A fitted model's guesses for possibly hypothetical materials (not first-principles results)

ML-r²SCAN+rVV10 run on glassy SiNaLiOx (Si:Na:Li = 42:30:28) (remark: a learned potential made the glass) finished: density = 2.42 g/cm³
ML-r²SCAN+rVV10 run on amorphous Ge63Nb30B7 oxide (remark: a learned potential made the glass) finished: density = 3.71 g/cm³
ML-r²SCAN+rVV10 run on glassy SrYLaOx (Sr:Y:La = 48:44:8) (remark: a learned potential made the glass) finished: density = 4.79 g/cm³
ML-r²SCAN+rVV10 run on amorphous Ge56Si17Se15S12 (remark: a learned potential made the glass) finished: density = 4.30 g/cm³
ML-r²SCAN+rVV10 run on glassy TiHfBaOx (Ti:Hf:Ba = 67:26:7) (remark: a learned potential made the glass) finished: density = 5.55 g/cm³
ML-r²SCAN+rVV10 run on glassy Hf-Ge-O-N (cation ratio Hf:Ge = 64:36, N/(N+O) = 0.21) (remark: a learned potential made the glass) finished: density = 7.89 g/cm³
ML-r²SCAN+rVV10 run on amorphous Nb73Sb22Bi5 oxide (remark: a learned potential made the glass) finished: density = 4.68 g/cm³
ML-r²SCAN+rVV10 run on glassy InSiSnOx (In:Si:Sn = 68:23:9) (remark: a learned potential made the glass) finished: density = 5.85 g/cm³